Estimates for ideal, clean interfaces

Calculations on the ThSe(100) [Fm-3m]/MgCu2(100) [Fd-3m] interface with ML-estimated r²SCAN+rVV10 yield a separation work of 1.58 J/m2.

With ML-estimated r²SCAN+rVV10, we obtain for P-3m1 TiTe2(0001) on F-43m GaN(100) (remark: this method failed a lab check: work of separation) a separation work of 0.65 J/m2.

With ML-estimated r²SCAN+rVV10, we obtain for the YbSi2(11-20) [P6/mmm]/MgO2H2(0001) [P-3m1] interface (remark: this method failed a lab check: work of separation) a separation work of 0.62 J/m2.

Calculations on the Nb5Te4(110) [I4/m]/VN(100) [Fm-3m] interface with ML-estimated r²SCAN+rVV10 yield a separation work of 0.81 J/m2.

With ML-estimated r²SCAN+rVV10, we obtain for the YbSi2(10-11) [P6/mmm]/ScF3(110) [Pm-3m] interface (remark: this method failed a lab check: work of separation) a separation work of 1.01 J/m2.

Calculations on the Cu3VS4(110) [P-43m]/YScO3(100) [Pnma] interface with ML-estimated r²SCAN+rVV10 yield a separation work of 1.11 J/m2.

Calculations on the Pd3Sn(110) [Pm-3m]/BaTiO3(11-20) [R3m] interface with ML-estimated r²SCAN+rVV10 (remark: this method failed a lab check: work of separation) yield a separation work of 1.2 J/m2.

Calculations on I41/amd YSi2(001) on Pnma Cs2S(001) with ML-estimated r²SCAN+rVV10 (remark: this method failed a lab check: work of separation) yield a separation work of 0.47 J/m2.

With ML-estimated r²SCAN+rVV10, we obtain for P63mc MoN(10-10) on I-42m Cu2CdGeSe4(001) (remark: this method failed a lab check: work of separation) a separation work of 0.93 J/m2.

Calculations on the Lu(0001) [P6_3/mmc]/ZrSi2(010) [Cmcm] interface with ML-estimated r²SCAN+rVV10 yield a separation work of 3.82 J/m2.

Calculations on the Hf2Ge(101) [I4/mcm]/Ti2AlN(0001) [P6_3/mmc] interface with ML-estimated r²SCAN+rVV10 yield a separation work of 3.78 J/m2.

With ML-estimated r²SCAN+rVV10, we obtain for the Ni2Ge(101) [Pnma]/Co2MnSi(110) [Fm-3m] interface a separation work of 3.65 J/m2.

With ML-estimated r²SCAN+rVV10, we obtain for the YPd3(110) [Pm-3m]/SrSnO3(001) [Pnma] interface (remark: this method failed a lab check: work of separation) a separation work of 2.4 J/m2.

With ML-estimated r²SCAN+rVV10, we obtain for the PtSb(10-10) [P6_3/mmc]/BaTiO3(100) [Amm2] interface (remark: this method failed a lab check: work of separation) a separation work of 0.65 J/m2.

With ML-estimated r²SCAN+rVV10, we obtain for Cr(110) on BN(0001) (layered boron nitride structure) (remark: this method failed its lab check) an ideal work of separation (W_sep) of 1.26 J/m2.

Calculations on the LaPd3(100) [Pm-3m]/Ir4Si5(001) [P2_1/m] interface with ML-estimated r²SCAN+rVV10 yield a separation work of 4.06 J/m2.